# Properties predicted by machine learning for real and hypothetical materials

ML-r²SCAN with HSE06 band edges gives Ho_Zn in S1 Se3 Zn4 (R3m, No. 160) (remark: further charges may be stable; 4f levels left out) a (+/0) charge transition level above the VBM of 2.45 eV.
ML-DD-RSH-CAM gives Se vacancy in LaSe2 (P21/c) (remark: further charges may be stable) a (+/0) charge transition level above the VBM of 0.08 eV.
ML-r²SCAN with HSE06 band edges gives F_O in GaNbO₄ (gallium niobate) (C2/m, No. 12) (remark: further charges may be stable) a (+/0) charge transition level above the VBM of 4.06 eV.
ML-HSE06 hybrid DFT predicts that Snᵢ in Ge (germanium) (P6₃/mmc, No. 194) (remark: further charges may be stable) has a (+/0) charge transition level above the VBM of 0.28 eV.
ML-r²SCAN with HSE06 band edges gives Hᵢ in Ca₂Si (dicalcium silicide) (Pnma, No. 62) (remark: further charges may be stable) a (+/0) charge transition level above the VBM of 0.41 eV.
ML-DD-RSH-CAM predicts that Cu_S in Cu2 S3 Ti1 (P2₁/m, No. 11) (remark: further charges may be stable) has a (+/0) charge transition level above the VBM of 0.72 eV.
ML-r²SCAN+rVV10 with HSE06 band edges gives V_Cd in As1 Cd1 Na1 (Pnma, No. 62) (remark: further charges may be stable) a (+/0) charge transition level above the VBM of 0.04 eV.
ML-r²SCAN with HSE06 band edges predicts that V_O in O3 Pb1 Zn2 (Imm2, No. 44) (remark: further charges may be stable) has a (+/0) charge transition level above the VBM of 1.69 eV.
ML-HSE06 hybrid DFT predicts that Cl_S in CaHfS₃ (calcium hafnium sulfide) (Pnma, No. 62) (remark: further charges may be stable) has a (+/0) charge transition level above the VBM of 2.36 eV.
ML-HSE06 hybrid DFT predicts that Cl_O in BaGeO₃ (barium germanate) (Pm3̄m, No. 221) (remark: further charges may be stable) has a (+/0) charge transition level above the VBM of 1.82 eV.
ML-DD-RSH-CAM predicts that Sn on In's site in In3AlO6 (R-3) (remark: further charges may be stable) has a (+/0) charge transition level above the VBM of 4.51 eV.
ML-HSE06 hybrid DFT predicts that Scᵢ in Fe2 Sc1 Te3 (R3m, No. 160) (remark: further charges may be stable) has a (+/0) charge transition level above the VBM of 0.89 eV.